# Properties predicted by machine learning for known or invented materials

ML-r2SCAN predicts that orthorhombic Al4CaBaO8 in P212121 has a hole mass of 11.4 m_e.